# Properties predicted by machine learning (not simulated directly)

Calculations on the (211) facet of Fe₂VO₄ [Fd-3m] with ML-RPBE yield a RPBE-calculated hydrogen adsorption energy ΔE_H* of -0.66 eV.

Calculations on the (100) facet of ordered Ti₄Ge₀.₅Si₄.₅P₃ [Cm] with ML-RPBE yield a RPBE-calculated nitrogen adsorption energy ΔE_N* of -0.54 eV.

Calculations on the (110) facet of ZrNiGe [Pna2₁] with ML-r2SCAN yield a meta-GGA (r2SCAN) adsorption energy for *H of -1.07 eV.

With an ML model of the study of adsorption in HSE06 (starting from r2SCAN's structures), we obtain for the (001) facet of Cr₆Rh₅Pt [Immm] a HSE06 adsorption energy of CO of -2.15 eV.

With an ML model of the study of adsorption in HSE06 (starting from r2SCAN's structures), we obtain for the (010) facet of LaNiAl₂ [Cmcm] an E_ads(Cl) from HSE06 of -2.82 eV.

With ML-RPBE, we obtain for the (10-10) facet of Zr₅CBi₃ [P6₃/mcm] a RPBE-calculated oxygen adsorption energy ΔE_O* of -2.31 eV.

With ML-r2SCAN, we obtain for the (110) facet of Cs₂As₃ [Fmmm] a meta-GGA (r2SCAN) adsorption energy for *O of 0.42 eV.

With ML-r2SCAN, we obtain for the (110) facet of Ce₃Ag₃Sb₄ [I-43d] a meta-GGA (r2SCAN) adsorption energy for *N of -0.85 eV.

With an ML model of the study of adsorption in HSE06+D4 (starting from r2SCAN's structures), we obtain for the (010) facet of Nb₂TiN₂ [C2/m] an adsorption energy ΔE_H calculated with HSE06+D4 of -0.96 eV.

Calculations on the (112) facet of Sc₃S₄ [Cmmm] with an ML model of the study of adsorption in HSE06+D4 (starting from r2SCAN's structures) yield an adsorption energy ΔE_S calculated with HSE06+D4 of -0.53 eV.

Calculations on the (102) facet of Hf₃Ru₂Pd [P4/mmm] with ML-r2SCAN yield a meta-GGA (r2SCAN) adsorption energy for *N of -2.25 eV.

Calculations on the (11-3) surface of Ba4Fe2TcO9 [C2/m] with ML-r2SCAN yield a meta-GGA (r2SCAN) adsorption energy for *Cl of -1.93 eV.

Calculations on the (100) facet of YTc₂N [Cmmm] with an ML model of the study of adsorption in HSE06 (starting from r2SCAN+rVV10's structures) yield an E_ads(H) from HSE06 of -1.07 eV.

With ML-RPBE, we obtain for the (10-10) surface of SrLaMg6 [P-3] a ΔE_OH* (RPBE) of -1.80 eV.

With ML-r2SCAN, we obtain for the (113) facet of Eu₂GaSi₃ [Fmmm] a meta-GGA (r2SCAN) adsorption energy for *F of -1.98 eV.

With an ML model of the study of adsorption in HSE06 (starting from r2SCAN's structures), we obtain for the (001) facet of SrAgAsO₄ [P1] a HSE06 adsorption energy of H₂O of -0.84 eV.

Calculations on the (103) facet of LiPt₂Si₂ [I4/mmm] with ML-RPBE yield a RPBE-calculated nitrogen adsorption energy ΔE_N* of -0.16 eV.

Calculations on the (112) facet of Ca₄MgGa₃ [P4/mmm] with ML-RPBE yield a RPBE-calculated hydrogen adsorption energy ΔE_H* of -0.46 eV.

With ML-r2SCAN, we obtain for the (131) facet of GeAu₃Si₂ [Cmc2₁] a ΔE_ads(OH) at the r²SCAN level of -1.05 eV.

Calculations on the (021) facet of Fr₃CsHoPaS₆ [P-1] with an ML model of the study of adsorption in HSE06+D4 (starting from r2SCAN's structures) yield an adsorption energy ΔE_F calculated with HSE06+D4 of -0.19 eV.

With an ML model of the study of adsorption in HSE06+D4 (starting from r2SCAN's structures), we obtain for the (001) surface of Y5LiTe4 [I4/m] an energy of adsorption of CO from the D4-corrected HSE06 hybrid functional of -2.04 eV.

With ML-RPBE, we obtain for the (131) surface of Ti3Si4 [Cmmm] a RPBE-calculated hydrogen adsorption energy ΔE_H* of -0.25 eV.

With ML-RPBE, we obtain for the (010) surface of BeLaYSnO6 [Pc] a RPBE-calculated nitrogen adsorption energy ΔE_N* of 1.70 eV.

With an ML model of the study of adsorption in HSE06+D4 (starting from r2SCAN+rVV10's structures), we obtain for the (11-21) facet of HfIrSn [P-62m] an adsorption energy ΔE_S calculated with HSE06+D4 of -2.57 eV.

With ML-RPBE, we obtain for the (113) facet of La₂Zn₃Ge [Fmmm] a RPBE-calculated hydrogen adsorption energy ΔE_H* of -0.60 eV.

Calculations on the (10-10) facet of Tc₃Au [P6₃/mmc] with ML-RPBE yield a RPBE-calculated chlorine adsorption energy ΔE_Cl* of -1.09 eV.

Calculations on the (001) facet of GdTaGe [I4/mmm] with ML-r2SCAN yield a ΔE_ads(CO) at the r²SCAN level of -1.29 eV.

Calculations on the (001) facet of SbNiZn₄ [Pmma] with ML-r2SCAN yield a meta-GGA (r2SCAN) adsorption energy for *H of 0.02 eV.

With ML-r2SCAN, we obtain for the (010) facet of V₅Ru [Cmmm] a meta-GGA (r2SCAN) adsorption energy for *N of -2.94 eV.

Calculations on the (010) facet of TiTeO₄ [P2/c] with an ML model of the study of adsorption in HSE06 (starting from r2SCAN's structures) yield an E_ads(F) from HSE06 of 1.75 eV.

Calculations on the (11-26) surface of BeP2N4 [R-3] with ML-RPBE yield a RPBE-calculated hydrogen adsorption energy ΔE_H* of -0.87 eV.

Calculations on the (111) facet of ThCu₆ [Fm-3m] with ML-RPBE yield a ΔE_CO* (RPBE) of -1.03 eV.